Approximate values from a learned model for possibly hypothetical materials (not first-principles results):

Ba3Ta2Sn3Mo2W4 (Amm2)
functional: ML-r2SCAN
unscreened plasma energy of free electrons: 2.32 eV